Estimated by a model fitted to DFT

compound & space group & case & theory & result \\
\hline
monoclinic Ga2O3 & - & Cl_O-Na_i pair & ML-estimated HSE06 & binding energy (attraction positive) for Cl_O(+1) + Na_i(+1) → Cl_O–Na_i(+2) -0.34 eV \\
monoclinic HfO2 & P21/c & Hf atom occupying an O site paired with a vacant O site & ML-HSE06 & charge-conserving binding energy for Hf_O(-2) + v_O(-1) → Hf_O–v_O(-3) 1.49 eV \\